Machine-learning estimates, not calculations

Q: What does ML-predicted r2SCAN+rVV10 give for HfN(110) with a Ga(010) overlayer (remark: this method has passed no lab check, and failed one on pairs that react)?
A: The reversible work per unit area to separate the interface into two free surfaces is 2.59 J m⁻².